According to ML-r²SCAN, the (10-12) surface of InYO3 (P63/mmc) (from the bulk band edges) has an EA of 3.49 eV.

At the ML-r²SCAN level, ZnSr3 (Pmmm) shows an elastic constant C11 of 28 GPa.

At the ML-r²SCAN level, CoCu3 (C2/m) shows an atomisation energy per atom of 4.04 eV per atom.

According to ML-r²SCAN, RhZn2Ga (P63/mmc) has a minimum unscreened plasma energy over polarizations of 5.02 eV.

According to ML-r²SCAN, InBa2B24C3 (Fmm2) (for T = 300 K) has a lattice thermal conductivity at a grain size of 100 nm of 11.1 W m-1 K-1.

At the ML-r²SCAN level, Al2SrTe4 (P2_1/c) shows a Fröhlich α (electrons) of 1.44.

At the ML-r²SCAN with HSE06 band edges level, S vacancy in CuHg2TeS2 (Ibam) (in the growth that favours it most) (remark: further charges may be stable) shows a formation energy in the 0 charge state with the Fermi level at the valence band maximum of 0.79 eV.

According to ML-r²SCAN+rVV10, V2SnSc6Te3 (P-6) has an imaginary part of the dielectric constant due to interband transitions at 1.5 eV of 16.7.

At the ML-r²SCAN level, Pd11AgZn7La5 (Pmmm) shows a net spin moment of 0.000 μB per atom.

At the ML-r²SCAN level, YIr2Al9 (I41/amd) shows an elastic constant C33 of 204 GPa.

At the ML-r²SCAN with spin–orbit coupling level, LiSbZrO4 (Imma) shows a spin-splitting coefficient αVB of 0.0000 eV Å.

At the ML-r²SCAN level, Mo2Zn4Ti3 (C2/m) shows a ratio of bulk modulus to shear modulus of 2.06.

According to ML-r²SCAN, Rh15Pt5Sn8Ca4 (Immm) has an imaginary part of the dielectric constant due to interband transitions at 1 eV of 40.7.

At the ML-r²SCAN+rVV10 level, BiFrGeTe3 (P-3c1) shows an estimated minimum direct energy gap of 1.16 eV.

According to ML-r²SCAN, CoSc4Se2S (Pm) has a Fermi-level density of states of 0.367 per eV per atom.

According to ML-r²SCAN, CeNa3F8 (Pm-3m) has a spin polarization ratio at the Fermi energy (absolute value) of 100.0 %.

At the ML-r²SCAN shifted to the HSE06 gap level, SnMgP2 (I-42d) shows a refractive index perpendicular to the c axis at 589 nm of 3.25.

At the ML-r²SCAN+rVV10 level, a film of BeO (10-10) (P6_3mc) on InSb (110) (F-43m) shows a d_min (film–substrate) of 2.82 Å.

At the ML-r²SCAN level, Sc2RhAg8 (P4/mmm) shows an imaginary part of the dielectric constant due to interband transitions at 1.5 eV of 20.9.

At the ML-r²SCAN and HSE06 level, PtSrTeO6 (P312) shows a frequency of the strongest IR mode of 516 cm^-1.

According to ML-r²SCAN+U, UTlF6 (Fm-3m) has a largest sphere-integrated spin magnetic moment of 0.93 Bohr magnetons.

According to ML-r²SCAN with spin–orbit coupling, MgH2S2O8 (P2_1/c) has a conduction-band spin splitting of 0.0 meV.

At the ML-r²SCAN+rVV10 level, BaY4As2Te (P2/m) shows a resistivity × MFP along the best axis of 25.9 ×10⁻¹⁶ Ω m².

At the ML-r²SCAN level, MgRa2PoO6 (Fm-3m) shows an estimated direct band gap with SOC of 0.81 eV.

At the ML-r²SCAN level, Pt2ZnIn (P4/mmm) shows a wavelength of the dip in reflectivity of 518 nm.

According to ML-r²SCAN+U+rVV10, NH4Ni(HCO2)Br2 (C2/c) has an elastic constant C12 of 15 GPa.

According to ML-r²SCAN+rVV10, Al2CuAc (I4/mmm) has a N(EF) of 0.551 per eV per atom.

At the ML-r²SCAN level, C10H9NO3S (P-1) shows an elastic constant C13 of 10 GPa.

According to ML-r²SCAN, Hf2Nb2GeSi (P4mm) has a Fermi-level density of states of 0.372 per eV per atom.

At the ML-r²SCAN level, LaAgTeS (R3m) shows an atomic volume of 29.6 A^3/atom.

At the ML-r²SCAN level, CuCo (Pmmm) shows a P(EF) of -50 %.

According to ML-r²SCAN with HSE06 band edges, F on S's site in Mg6Se5S (C2/m) (in the growth that favours it most) (remark: further charges may be stable) has a formation energy in the +1 charge state with the Fermi level at the valence band maximum of -1.06 eV.